Estimated by a model fitted to DFT

Al2Ge2O7(11-1) [C2/c] covered by Ag2SeO4(001) [Fddd] by ML-predicted r²SCAN+rVV10 -> ideal work of separation 1.07 J/m^2
I4/mmm Pr2O2Te(101) on P42/mmc PtS(112) by ML-predicted r²SCAN+rVV10 -> ideal work of separation 1.05 J/m^2
Cs2S(001) [Pnma] covered by B6O(10-11) [R-3m] by ML-predicted r²SCAN+rVV10 -> ideal work of separation 1.11 J/m^2
Tl2O(0001) [R-3m] covered by RuGa2(001) [Fddd] by ML-predicted r²SCAN+rVV10 -> ideal work of separation 0.91 J/m^2
ScGe(010) [Cmcm] covered by CaAg(001) [Cmcm] by ML-predicted r²SCAN+rVV10 -> ideal work of separation 1.27 J/m^2
Fm-3m Al(110) on Pmmn Cu3Al(001) by ML-predicted r²SCAN+rVV10 -> ideal work of separation 2.37 J/m^2
AuBr(001) [P4_2/ncm] covered by Ba5Ta4O15(0001) [P-3m1] by ML-predicted r²SCAN+rVV10 -> ideal work of separation 0.27 J/m^2
Ti5Si3(10-11) [P6_3/mcm] covered by Ba3SnO(110) [Pm-3m] by ML-predicted r²SCAN+rVV10 -> ideal work of separation 1.43 J/m^2
Pd(001)/MoB(110) (α-MoB structure) by ML-predicted r²SCAN+rVV10 (remark: this method has passed no lab check, and failed one on pairs that react) -> ideal work of separation 4.16 J/m^2
P-3m1 Ni2In3(10-10) on Pmmn Cu3Al(001) by ML-predicted r²SCAN+rVV10 -> ideal work of separation 3.26 J/m^2
CaWO4(101) [I4_1/a] covered by MgRh2O4(111) [Fd-3m] by ML-predicted r²SCAN+rVV10 -> ideal work of separation 1.69 J/m^2
Im-3m Fe(110) on Fddd Sc2S3(001) by ML-predicted r²SCAN+rVV10 (remark: this method failed a lab check: work of separation) -> ideal work of separation 1.57 J/m^2
Pm-3m RuAl(110) on P3221 SiO2(10-10) by ML-predicted r²SCAN+rVV10 (remark: this method failed a lab check: work of separation) -> ideal work of separation 2.71 J/m^2
BaB2Se6(001) [Cmce] covered by ZnF2(100) [P4_2/mnm] by ML-predicted r²SCAN+rVV10 -> ideal work of separation 0.41 J/m^2
CuBS2(103) [I-42d] covered by TeO2(101) [P4_12_12] by ML-predicted r²SCAN+rVV10 -> ideal work of separation 0.56 J/m^2
K3Bi(10-10) [P6_3/mmc] covered by Rh(100) [Fm-3m] by ML-predicted r²SCAN+rVV10 (remark: this method failed a lab check: work of separation) -> ideal work of separation 1.48 J/m^2
AlP(110) [F-43m] covered by LaRh2(100) [Fd-3m] by ML-predicted r²SCAN+rVV10 (remark: this method failed a lab check: work of separation) -> ideal work of separation 2.2 J/m^2
ZrNi3(10-10) [P6_3/mmc] covered by Pd(100) [Fm-3m] by ML-predicted r²SCAN+rVV10 -> ideal work of separation 4.5 J/m^2
OsP2(101) [Pnnm] covered by LaSF(001) [P4/nmm] by ML-predicted r²SCAN+rVV10 -> ideal work of separation 1.28 J/m^2
Zr(0001)/YSi(111) (CrB structure) by ML-predicted r²SCAN+rVV10 (remark: this method has passed no lab check, and failed one on pairs that react) -> ideal work of separation 2.71 J/m^2
Be(0001) on TiO2(110) (rutile structure) by ML-predicted r²SCAN+rVV10 (remark: this method failed a lab check: a work of adhesion's change between two substrates) -> ideal work of separation 1.71 J/m^2
W(110) on C(0001) (graphite structure) by ML-predicted r²SCAN+rVV10 (remark: this method failed its lab check) -> ideal work of separation 0.67 J/m^2
GaP(110) [F-43m] covered by FePt(100) [P4/mmm] by ML-predicted r²SCAN+rVV10 (remark: this method failed a lab check: work of separation) -> ideal work of separation 2.59 J/m^2
AuI(001) [P4_2/ncm] covered by CaO2H2(0001) [P-3m1] by ML-predicted r²SCAN+rVV10 -> ideal work of separation 0.2 J/m^2
TiH2(101) [I4/mmm] covered by YSi2(11-20) [P6/mmm] by ML-predicted r²SCAN+rVV10 -> ideal work of separation 1.5 J/m^2
P4/mmm CuAu(101) on R-3 BiI3(0001) by ML-predicted r²SCAN+rVV10 (remark: this method failed a lab check: work of separation) -> ideal work of separation 0.54 J/m^2
P63/mmc Zr(0001) on P63/mmc TaS2(0001) by ML-predicted r²SCAN+rVV10 -> ideal work of separation 4.2 J/m^2
P6/mmm VB2(10-12) on Fm-3m LaP(100) by ML-predicted r²SCAN+rVV10 (remark: this method failed a lab check: work of separation) -> ideal work of separation 2.51 J/m^2
Tb(10-11) [P6_3/mmc] covered by Co2FeSi(111) [Fm-3m] by ML-predicted r²SCAN+rVV10 -> ideal work of separation 3.78 J/m^2
CuAlTe2(110) [I-42d] covered by LiAlSi(110) [F-43m] by ML-predicted r²SCAN+rVV10 -> ideal work of separation 1.4 J/m^2
Pm-3m ThTe(110) on Pnma HfSi(110) by ML-predicted r²SCAN+rVV10 -> ideal work of separation 2.06 J/m^2
RuAs2(010) [Pnnm] covered by Ni2In3(10-10) [P-3m1] by ML-predicted r²SCAN+rVV10 (remark: this method failed a lab check: work of separation) -> ideal work of separation 2.23 J/m^2